ML-r²SCAN+rVV10 gives a hexagonal Hf<sub>5</sub>Ge<sub>3</sub>(0001)/orthorhombic NiSi(001) junction (remark: this method failed a lab check) a work of separation per unit area of 3.77 J m⁻².